Estimated by a model fitted to DFT

formula, case, method, remark, thermodynamic 0/-1 level above the valence band [eV]
bixbyite Y2O3, substitutional Li on the Y site directly beside interstitial O, ML-predicted HSE06, shallow levels aren't counted, 1.67